Neural-network predictions (not first-principles results):

[ML-r2SCAN with HSE06 band edges] trirutile O6Ta2Zn, substitutional Ca impurity at the Zn site, in the growth that favours it most (remark: further charges may be stable): midgap formation energy = 0.79 eV
[ML-r2SCAN+rVV10 with HSE06 band edges] Bi2Ga7S4Se8 [P2_1/c, #14], substitutional F impurity at the S site, in the growth that favours it most (remark: further charges may be stable): midgap formation energy = 0.98 eV
[ML-r2SCAN with HSE06 band edges] ordered BeGeAs1.5P0.5 [C2, #5], substitutional Dy impurity at the Ge site, in the growth that favours it most (remark: further charges may be stable): midgap formation energy = 2.65 eV
[ML-r2SCAN with HSE06 band edges] ThOS [P4/nmm], Th vacancy, in the growth that favours it most (remark: further charges may be stable): midgap formation energy = 3.46 eV
[ML-r2SCAN with HSE06 band edges] BiO4V [Pbcn, #60], substitutional Cu impurity at the vanadium site, in the growth that favours it most (remark: further charges may be stable): midgap formation energy = 2.02 eV
[an ML model of the study of a defect (r2SCAN, against HSE06's band edges, with one trapped carrier's self-interaction removed)] GeIn2MgN4 [I-42m, #121], substitutional Ga impurity at the Ge site (remark: further charges may be stable): defect formation energy E_f (E_F at midgap, most favorable chemical potentials) = 1.44 eV
[ML-r2SCAN with HSE06 band edges] ordered Ba0.5Sr0.5Cu2Te2 [P2_1/m, #11], substitutional F impurity at the Te site, in the growth that favours it most (remark: further charges may be stable): midgap formation energy = 2.39 eV
[ML-r2SCAN with HSE06 band edges] Be2BO2(BO3) [Ima2], Be vacancy, in the growth that favours it most (remark: further charges may be stable): midgap formation energy = -0.08 eV
[ML-r2SCAN+rVV10 with HSE06 band edges] Cd2SeS [P-4m2], Nd on Cd's site, in the growth that favours it most (remark: further charges may be stable): midgap formation energy = 0.65 eV
[an ML model of the study of a defect (r2SCAN, against HSE06's band edges)] K3N3Tc [P2_1/c, #14], H interstitial (remark: further charges may be stable): defect formation energy E_f (E_F at midgap, most favorable chemical potentials) = 1.12 eV
[ML-r2SCAN with HSE06 band edges] Ca2TiO4 [P4322], Cl on O's site, in the growth that favours it most (remark: further charges may be stable): midgap formation energy = -0.25 eV
[ML-r2SCAN with HSE06 band edges] CsRb5Te3 [Pnma, #62], Rb vacancy, in the growth that favours it most (remark: further charges may be stable): midgap formation energy = 0.37 eV